| crystal | symmetry | case | functional | remark | result |
|---|---|---|---|---|---|
| Ca2CoAsO6 | C2/m | O migration by the vacancy mechanism, charge: -2, path: the easiest | ML-r²SCAN+U on a learned potential's paths | - | activation barrier for hopping 0.89 eV |
| BaMo2As2 | I4/mmm | (001) surface | ML-r2SCAN | - | surface formation energy 0.66 J/m² |
| amorphous Mg58Ti42 oxide | - | - | ML-r2SCAN | a learned potential made the glass | estimated bandgap with tail states 3.19 eV |
| monolayer arsenene on TaN(100) | - | - | ML-r²SCAN+rVV10 | - | energy per unit area to separate the interface into unrelaxed slabs 2.26 J/m² |
| SrTi<sub>0.75</sub>Sn<sub>0.25</sub>O<sub>3</sub>/YLu<sub>0.25</sub>In<sub>0.75</sub>O<sub>3</sub> heterojunction grown on CaTiO<sub>3</sub>(001) | - | - | an ML model of a dielectric-dependent hybrid + SOC | this method failed a lab check | conduction band lineup (YIn<sub>0.75</sub>Lu<sub>0.25</sub>O<sub>3</sub> measured from SrSn<sub>0.25</sub>Ti<sub>0.75</sub>O<sub>3</sub>) 1.91 eV |
| Hg3SiTe4 | I-42m | (101) surface | ML-r2SCAN | - | surface formation energy 0.17 J/m² |
| amorphous GeSbTeSe (atomic ratio Ge:Sb:Te:Se = 55:16:15:14) | - | - | ML-r²SCAN with HSE06's shift | a learned potential made the glass; this method failed a lab check | estimated Tauc optical gap 0.35 eV |
| KGaGeO4 | P31c | (10-11) surface, from the bulk band edges | ML-HSE06 | - | ionization potential 7.63 eV |